ML-DFT-HSE06 predicts that SmPaO4 [Fd-3m, cubic] (remark: 4f levels left out) has an estimated band gap of 4.52 eV.
ML-DFT-HSE06 predicts that Hg2GeS2 [P-4m2, tetragonal] has an estimated band gap of 0.14 eV.